Estimates for ideal, clean interfaces

ML-estimated r²SCAN+rVV10 gives an YIr2(110)/TaSi2(10-10) stack a work of separation of 4.94 J/m2.

ML-estimated r²SCAN+rVV10 predicts that an InOF(011)/cubic GeTe(111) stack has a work of separation of 0.61 J/m2.

ML-estimated r²SCAN+rVV10 gives R-3m Bi(0001) on R-3m KErS2(0001) (remark: this method failed a lab check: work of separation) a work of separation of 0.25 J/m2.

ML-estimated r²SCAN+rVV10 gives a Cr2AlC(0001)/PbF2(111) stack (remark: this method failed a lab check: work of separation) a work of separation of 1.33 J/m2.

ML-estimated r²SCAN+rVV10 predicts that a Mo3Si(110)/LiI(110) stack (remark: this method failed a lab check: work of separation) has a work of separation of 1.01 J/m2.

ML-estimated r²SCAN+rVV10 gives a FePt(101)/CaAgAs(0001) stack (remark: this method failed a lab check: work of separation) a work of separation of 1.29 J/m2.

ML-estimated r²SCAN+rVV10 predicts that Sr(111) on CoSi2(110) (fluorite structure) (remark: this method has passed no lab check, and failed one on pairs that react) has a work of separation of 2.11 J/m2.

ML-estimated r²SCAN+rVV10 predicts that a CaAg(111)/cubic La(111) stack has a work of separation of 1.45 J/m2.

ML-estimated r²SCAN+rVV10 gives a BaF2(111)/GeSe(001) stack a work of separation of 0.19 J/m2.

ML-estimated r²SCAN+rVV10 gives a Ni(100)/Y2C(10-14) stack a work of separation of 3.02 J/m2.

ML-estimated r²SCAN+rVV10 predicts that Pa-3 CoS2(100) on Pbca ZnSb(100) (remark: this method failed a lab check: work of separation) has a work of separation of 0.68 J/m2.

ML-estimated r²SCAN+rVV10 gives a HoHg(110)/trigonal La2O3(0001) stack (remark: this method failed a lab check: work of separation) a work of separation of 1.43 J/m2.

ML-estimated r²SCAN+rVV10 predicts that a K(110)/NbIr(110) stack has a work of separation of 1.04 J/m2.

ML-estimated r²SCAN+rVV10 predicts that a MnPt(101)/NbSb2(20-1) stack has a work of separation of 2.26 J/m2.

ML-estimated r²SCAN+rVV10 gives a TiW(110) [bcc (110)]/AuZn(110) stack a work of separation of 3.9 J/m2.

ML-estimated r²SCAN+rVV10 gives a NbB2(10-11)/Mo3B2(201) stack a work of separation of 4.49 J/m2.

ML-estimated r²SCAN+rVV10 predicts that a bcc W(111)/HfSe3(001) stack (remark: this method failed a lab check: work of separation) has a work of separation of 2.58 J/m2.

ML-estimated r²SCAN+rVV10 predicts that P63/mmc Re(10-10) on Fd-3m Ge(100) (remark: this method failed a lab check: work of separation) has a work of separation of 3.14 J/m2.

ML-estimated r²SCAN+rVV10 gives a PdGe(111)/ZrN(100) stack a work of separation of 2.05 J/m2.

ML-estimated r²SCAN+rVV10 gives a WN(0001)/Sr2Ge(001) stack (remark: this method failed a lab check: work of separation) a work of separation of 2.8 J/m2.

ML-estimated r²SCAN+rVV10 predicts that P63/mmc Dy(10-11) on Fm-3m KCl(100) (remark: this method failed a lab check: work of separation) has a work of separation of 0.35 J/m2.

ML-estimated r²SCAN+rVV10 gives a Ni2In3(0001)/LaGa2(0001) stack a work of separation of 2.65 J/m2.

ML-estimated r²SCAN+rVV10 predicts that Ca(001) on top of Ta-terminated TaN(0001) (tungsten carbide type) (remark: this method has passed no lab check, and failed one on pairs that react) has a work of separation of 2.49 J/m2.

ML-estimated r²SCAN+rVV10 predicts that a TiAlN2(001) [rock salt (100)]/ZrCoBi(100) stack (remark: this method failed a lab check: work of separation) has a work of separation of 2.26 J/m2.